Surrogate-model predictions

- cubic Pt(110)/cubic GaAs(100): ML-estimated r2SCAN+rVV10 (remark: this method failed a lab check: work of separation) W_sep 3.1 J/m²
- rhombohedral LiCoO₂(0001)/trigonal Ba₅Nb₄O₁₅(0001): ML-estimated r2SCAN+rVV10 W_sep 1.92 J/m²
- orthorhombic CsPbBr₃(010)/tetragonal LaSF(001): ML-estimated r2SCAN+rVV10 W_sep 0.6 J/m²
- cubic Bi₁₂SiO₂₀(100)/tetragonal ZnP₂(001): ML-estimated r2SCAN+rVV10 W_sep 0.94 J/m²
- orthorhombic SrNbO₃(100)/orthorhombic ZrGeTe₄(010): ML-estimated r2SCAN+rVV10 (remark: this method failed a lab check: work of separation) W_sep 1.31 J/m²
- hexagonal TiB₂(0001)/monoclinic InTaO₄(110): ML-estimated r2SCAN+rVV10 (remark: this method failed a lab check: work of separation) W_sep 3.43 J/m²
- tetragonal PdHg(101)/rhombohedral CaUO₄(01-12): ML-estimated r2SCAN+rVV10 (remark: this method failed a lab check: work of separation) W_sep 0.61 J/m²
- P21/c Pb2O3(100) on P21/c LaTaO4(100): ML-estimated r2SCAN+rVV10 W_sep 1.53 J/m²
- cubic ScNi₂(110)/trigonal GeO₂(10-11): ML-estimated r2SCAN+rVV10 (remark: this method failed a lab check: work of separation) W_sep 3.19 J/m²
- orthorhombic TiB(001)/hexagonal Lu(0001): ML-estimated r2SCAN+rVV10 W_sep 4.13 J/m²
- tetragonal TiAl₃(112)/hexagonal ScB₂(0001): ML-estimated r2SCAN+rVV10 W_sep 4.76 J/m²
- tetragonal Mo₅Si₃(101)/orthorhombic Sr₂Sn(100): ML-estimated r2SCAN+rVV10 (remark: this method failed a lab check: work of separation) W_sep 1.9 J/m²
- tetragonal Gd₂BiO₂(001)/hexagonal MoSe₂(0001): ML-estimated r2SCAN+rVV10 (remark: this method failed a lab check: work of separation) W_sep 1.82 J/m²
- I4/mmm SrGa4(101) on P63/mcm Ti5Si3(10-10): ML-estimated r2SCAN+rVV10 W_sep 3.04 J/m²
- tetragonal CuInTe₂(110)/cubic IrAs₃(110): ML-estimated r2SCAN+rVV10 W_sep 1.36 J/m²
- Fm-3m LaH2(111) on P-31m Ta2N(0001): ML-estimated r2SCAN+rVV10 W_sep 2.49 J/m²
- cubic ZrRu(111)/hexagonal PtSn(10-11): ML-estimated r2SCAN+rVV10 W_sep 3.74 J/m²
- P63/mmc NiSb(10-11) on P63/mmc Ti2AlN(0001): ML-estimated r2SCAN+rVV10 W_sep 3.84 J/m²
- Pm-3m LaZn(111) on Fm-3m Co2MnSi(111): ML-estimated r2SCAN+rVV10 W_sep 3.41 J/m²
- P4/nmm TaMoN(001) on P42/mnm RuO2(100): ML-estimated r2SCAN+rVV10 W_sep 2.8 J/m²
- monoclinic NbTe₂(10-1)/cubic Ca₂Ta₂O₇(100): ML-estimated r2SCAN+rVV10 (remark: this method failed a lab check: work of separation) W_sep 0.54 J/m²
- cubic ScB₁₂(100)/tetragonal CaGeN₂(001): ML-estimated r2SCAN+rVV10 (remark: this method failed a lab check: work of separation) W_sep 3.6 J/m²
- cubic NaBr(100)/tetragonal ZrO₂(001): ML-estimated r2SCAN+rVV10 W_sep 0.27 J/m²
- cubic ThRh₃(111)/cubic Cu(110): ML-estimated r2SCAN+rVV10 W_sep 3.45 J/m²